Estimates, from a fitted model

For each compound: ML-estimated band gap [eV]; ML-estimated enthalpy of formation [eV/atom]; ML-estimated Vickers hardness [GPa]; ML-estimated atomic volume [Å³]
AgSb(PSe3)2, 1.67 -0.19 1.28 25
As<sub>3</sub>LaMg<sub>3</sub>, 0.88 -1.0 3.75 24
Rb<sub>2</sub>VAgSe<sub>0.12</sub>S<sub>3.88</sub> (space group Fddd), 1.78 -1.0 1.19 28
Zn4SeO7, 3.80 -1.5 5.4 12.0
AgRhSe2, 0.52 -0.35 1.38 19.8
Ca<sub>2</sub>N<sub>3</sub>Ta (space group Cmce), 2.78 -1.4 8.1 15.5
Ge<sub>0.16</sub>Pb<sub>0.84</sub>Se, 0.27 -0.45 0.64 28
Cs<sub>1.4</sub>Rb<sub>0.6</sub>Cd<sub>3</sub>S<sub>4</sub>, 2.97 -1.0 1.23 29